A fitted model's guesses for materials that may not exist (not simulated directly):

Al2BP3O12 [P6_3/m], (0001) surface plane by ML-DFT (r2SCAN) => ionization energy 7.14 eV
barium metasilicate [P6_3/mmc], (10-10) surface plane by ML-DFT (r2SCAN) => ionization energy 4.01 eV